## Mg₂ZnF₆ in P4₂/mnm, (100) surface
ML-r2SCAN results
ionization potential: 9.14 eV

## K24La7AcSb16O48 in P-3m1
ML-HSE06 results
predicted band gap: 3.96 eV

## Ba₄TiAs₂P₂ in I4/mcm
ML-HSE06 results
predicted band gap: 1.02 eV

## Si₀.₆₅₆₂₅Ge₀.₂₁₈₇₅Sn₀.₁₂₅–Si heterointerface, pseudomorphic on Si₀.₆₅₆₂₅Ge₀.₃₄₃₇₅(110)
ML-HSE06 + SOC results
remark: this method failed a lab check
hole barrier from the first layer into the second: 0.53 eV

## MgAl₂O₄ in Fd3̄m, Be_Al center
ML-r²SCAN with HSE06 band edges results
remark: further charges may be stable
transition level above valence band (0/-1): 2.15 eV

## monolayer GaS on HfSiS
ML-r²SCAN+rVV10 with HSE06 band edges results
remark: this method failed a lab check
electron barrier: 1.19 eV

## ordered Sr₃Al₁.₅Ga₀.₅O₆ in Cm, (112̄) surface
ML-r2SCAN results
ionization potential: 4.48 eV

## R-3m Bi(0001) on F-43m ZnS(110)
ML-r²SCAN+rVV10 with HSE06 band edges results
remark: this method failed a lab check
electron barrier: 1.35 eV

## Mo3Ge on CdSe(000-1)
ML-r2SCAN results
interface energy: 1.25 J/m²

## Zr₆AsNS₁₃ in R3
ML-HSE06+D3 results
predicted band gap: 1.59 eV

## Co2TiSi in P4/mmm, neutral Co vacancy, Co-rich
ML-r2SCAN results
formation energy: 1.03 eV

## Al in P6₃/mmc, dilute solid solution of chromium
ML-r2SCAN results
heat of solution from its element: -0.23 eV

## amorphous C-Si-N-B (28 at.% Si, 11 at.% N and 7 at.% B, balance C, density 2.681 g/cm³)
ML-r²SCAN+rVV10 results
remark: a learned potential made the glass
Young's modulus: 262 GPa

## In0.625Ga0.375As0.9375P0.0625/In0.4375Al0.5625As on In0.375Al0.625As(110)
ML-HSE06 + SOC results
remark: this method failed a lab check
hole barrier from the first layer into the second: 0.35 eV

## BaTa₂Ga₉ in P6/mmm, neutral Va_Ta center, tantalum chemical potential at its upper limit
ML-r2SCAN results
formation energy: 1.28 eV

## Ca3B2Te2S4 in R-3m
ML-r²SCAN+rVV10 results
shear modulus: 13.7 GPa

## amorphous zirconium hafnium oxynitride (Hf/(Zr+Hf) = 0.33, N/(N+O) = 0.77)
ML-r²SCAN+rVV10 results
remark: a learned potential made the glass
Young's modulus: 157 GPa

## NbNi₁₇Pb₇ in P6₃/mmc
ML-r2SCAN results
plasma frequency: 2.20 eV

## interface between a-Tb₀.₆Sc₀.₄O₁.₅ and Si
ML-r²SCAN with hybrid band edges results
remark: a learned potential made the glass; this method failed a lab check; 4f levels left out
electron barrier: 1.66 eV

## amorphous silicon zinc oxynitride (Zn/(Si+Zn) = 0.23, N/(N+O) = 0.59)
ML-r2SCAN results
remark: a learned potential made the glass
static dielectric constant: 8.2

## Sr₄LiAuS₆ in Cmcm
ML-r2SCAN results
electron effective mass: 0.94 m_e

## Au₃Cu on O-terminated diamond(111)
ML-r²SCAN with HSE06 band edges results
remark: this method failed a lab check
electron barrier: 3.64 eV

## BAsO₄ in P3₁21, F_O center
ML-HSE06 results
remark: further charges may be stable
transition level above valence band (0/-1): 3.83 eV

## single-layer ZrS₃/W(100) interface
ML-r²SCAN+rVV10 with HSE06 band edges results
remark: this method failed a lab check
electron barrier: -0.05 eV

## FeBO₃(0001) with an Ag₂BaGeS₄(100) overlayer
ML-r²SCAN+rVV10 results
remark: this method failed a lab check
work of separation: 0.69 J/m²

## a-HfO₂ covered by Ti₃Os
ML-r2SCAN results
remark: a learned potential made the glass
unrelaxed work of separation: 3.79 J/m²

## Ti₄AsTe₅ in C2, (110) surface
ML-r²SCAN+D4 results
surface energy: 0.51 J/m2

## amorphous Hf₀.₅₉Mg₀.₃₄Lu₀.₀₇O₁.₆₃
ML-r²SCAN with HSE06's shift results
remark: a learned potential made the glass; this method failed a lab check
predicted Tauc gap: 5.57 eV

## Ag₂ScAsSe₄ in Imma
ML-HSE06 results
predicted band gap: 0.50 eV

## Fd-3m LaMg2(100) on R-3m B(01-12), fit 2
ML-r²SCAN+rVV10 with HSE06 band edges results
remark: this method failed a lab check
electron barrier: 1.16 eV

## La2Ni5Bi3 in Ibam, (101) surface
ML-r2SCAN results
work function: 3.66 eV

## Ga2Co2Ti2N in C2/m, (111) surface
ML-r2SCAN results
work function: 4.09 eV